ML estimates (not calculations)

compound  space group  method  remark  result
film of lanthanum bismuthide (100) on copper cadmium germanium selenide (001)  -  ML-r2SCAN+rVV10 with HSE06 band edges  this method failed a lab check  E_F − E_v at the interface 0.7 eV
Ba10Ti7Ga3N18  P-1, no. 2  ML-r2SCAN shifted to the HSE06 gap  -  maximum theoretical PV efficiency for a 0.5-micrometer-thick absorber (direct absorption only) 21 %
La4CoPd3Pt9N3  Pmm2  ML-r2SCAN+rVV10  -  ρλ along the most favorable axis 20 ×10⁻¹⁶ Ω m²
Ba2CaZn12Se12S3  Imm2, no. 44  ML-r2SCAN  -  θ_D (from mean phonon frequency) 290 K